Estimated by a model fitted to DFT

Formula	Theory	Remark	Work of separation [J/m²]
Pnma PbCl2(001) on F-43m SiC(110)	ML-r2SCAN+rVV10	-	0.9
orthorhombic Fe3Al2Si4(010) deposited on hexagonal Ti(0001)	ML-r2SCAN+rVV10	-	4.1
cubic LuRh2(111) deposited on rhombohedral InSe(0001)	ML-r2SCAN+rVV10	this method failed a lab check: work of separation	1.7
hexagonal NbSi2(10-10) deposited on orthorhombic Ru4Si3(001)	ML-r2SCAN+rVV10	-	4.5
Tl(0001)/IrO2(101)	ML-r2SCAN+rVV10	this method has passed no lab check, and failed one on pairs that react	1.5
B2 HoRh(110) deposited on cubic ZrC(100)	ML-r2SCAN+rVV10	-	2.5
rhombohedral Bi(01-12) deposited on orthorhombic Te2SO7(010)	ML-r2SCAN+rVV10	this method failed a lab check: work of separation	0.1
orthorhombic PdSe2(001) deposited on orthorhombic KNbO3(010)	ML-r2SCAN+rVV10	-	0.4
hexagonal NbB2(0001) deposited on antifluorite Rh2P(111)	ML-r2SCAN+rVV10	-	4.3
wurtz-stannite Cu2MgSiS4(010) deposited on hexagonal LiO(10-10)	ML-r2SCAN+rVV10	-	0.2
Ca(001) on W2C(101) (ζ-Fe2N structure)	ML-r2SCAN+rVV10	this method has passed no lab check, and failed one on pairs that react	2.3
body-centered tetragonal In(001) deposited on L10 NbIr(101)	ML-r2SCAN+rVV10	-	2.4
Sc(0001)/ZnTiO3(10−14)	ML-r2SCAN+rVV10	this method failed a lab check: a work of adhesion's change between two substrates	3.2
orthorhombic Nb3B4(101) deposited on B20 PdGa(110)	ML-r2SCAN+rVV10	-	3.4
CoAl(110)/O-ended PdCoO2(0001)	ML-r2SCAN+rVV10	this method has passed no lab check, and failed one on pairs that react	3.8
P4/mmm TiAlN2(110) [rock salt (100)] on P6/mmm TaB2(10-11)	ML-r2SCAN+rVV10	-	1.6
Pm-3m LaZn(100) on P-3c1 Mg4Nb2O9(0001)	ML-r2SCAN+rVV10	this method failed a lab check: work of separation	1.4
AuCu3-type TmIn3(100) deposited on C40 TaGe2(10-10)	ML-r2SCAN+rVV10	-	2.3
tetragonal Ti4O5(001) deposited on chalcopyrite AgAlTe2(101)	ML-r2SCAN+rVV10	this method failed a lab check: work of separation	0.9
hexagonal NiSb(10-10) deposited on hexagonal Zr(10-10)	ML-r2SCAN+rVV10	-	3.4
hexagonal ZrB2(0001) deposited on CsCl-type TlCl(100)	ML-r2SCAN+rVV10	this method failed a lab check: work of separation	0.6
I4/mcm Co2B(110) on Fd-3m HfW2(111)	ML-r2SCAN+rVV10	-	5.2
P4/nmm LaOF(101) on P43212 Cu2S(102)	ML-r2SCAN+rVV10	-	0.8
Pm-3m YMg(100) on P42/n Zr3Ge(100)	ML-r2SCAN+rVV10	-	2.7
rhombohedral Pt3Te4(0001) deposited on kagome CoSn(0001)	ML-r2SCAN+rVV10	-	1.5
Pd(001)/HfN(001)	ML-r2SCAN+rVV10	this method has passed no lab check, and failed one on pairs that react	4
Fm-3m HoS(100) on I4122 CdAs2(100)	ML-r2SCAN+rVV10	this method failed a lab check: work of separation	1.1
Cmcm ScSi(010) on Pnnm InS(100)	ML-r2SCAN+rVV10	this method failed a lab check: work of separation	1.5
monoclinic NbAs2(20-1) deposited on rhombohedral NiS(02-21)	ML-r2SCAN+rVV10	-	1.3
monoclinic YTaO4(001) deposited on α-BiNbO4(010)	ML-r2SCAN+rVV10	-	0.5
P63/mmc Ti2InN(0001) on Fm-3m ThN(100)	ML-r2SCAN+rVV10	-	2.4
InSe(0001) [P63/mmc] deposited on cubic ZrO2(110)	ML-r2SCAN+rVV10	-	0.5